Estimates, from a fitted model

Each compound, then its ML-estimated Young's modulus [GPa]
Hf0.56Cu0.44: 147
SbNbRh: 137
DyCa2Ag9 (space group P63/mmc): 67
YAg2Ru2F14: 35.2
Er0.6337Gd0.0334Yb0.667Lu0.667Si2O7: 190
Ag2S0.94Se0.06: 27.4
VAs0.8N0.2: 222
Pt3.39Rh2.61 (space group Fm-3m): 280
Ba2SrAg6Te4S6: 42.6
GeW3: 374
Hf1.61Ni2Sn1.39: 191
Sc0.8Yb1.2Si2O7: 198
Ho2Nb3: 73
Ti0.36Ta0.4171Hf0.0129V0.21C: 500
Hf3Ti2B4N: 395
Eu2V12As7: 156
Ca7Ni4S12.8Se0.2: 76
Ag5Sn: 76
Li4AlH10N3: 52
Al1.044Ni0.904Pd0.0456Au0.0024: 187
LaGdO3: 165
Hf2CSi: 273
Tb20Os11: 82
Y4O3N2: 191
Ag0.08Li0.92InSe2: 40.8
Mn4P2Eu: 142
ordered HfSn0.5Si0.5: 172
NdH7C3BrO6 (space group Pna21): 30.5
Ca0.02CrBi0.98O3: 186
Co0.54Ta0.3572Hf0.0228V0.08C: 335
Ta3.88Ti4.12O0.02: 87
VBRu: 385